Estimates, from a fitted model

Columns: ML-estimated bandgap [electron-volts]; ML-estimated incompressibility [GPa]; ML-estimated thermal conductivity [W/(m K)]; ML-estimated energy of formation [eV/atom]
RbIn(SnTe3)2 | 1.1 17 0.474 -0.45
Ba0.95Pb0.05ZnSe2O6 | 4.5 38 1.31 -1.7
Ba0.01Te0.99O2 | 3.6 47 2.23 -1.1
K2BaNb2O11 | 3.5 43 1.10 -2.1
Pb3O3.2Se0.8 | 2.0 26 1.03 -1.1
Bi1.55Sb0.45YO4Cl | 2.2 76 1.48 -2.2
Cd0.09Zn0.91Se | 2.5 63 5.5 -0.8
Zn0.75Hg0.25S | 2.4 72 2.18 -0.8
SnS0.41Se0.59 | 0.9 36 1.08 -0.49
K2CoCl3.6F0.4 | 3.7 23 1.20 -1.9
La7Si3Br9N8 | 4.0 56 2.36 -2.0
EuKSb | 0.78 24 1.48 -1.0
Sr3Te0.424Os0.636N0.97O0.05 | 0.70 51 1.18 -0.80
Sc(InS2)3 | 1.6 74 1.52 -1.1
Mo0.56Ir0.44S2 | 1.3 52 19.1 -0.62
Ta3Cl8 | 1.2 26 2.42 -1.4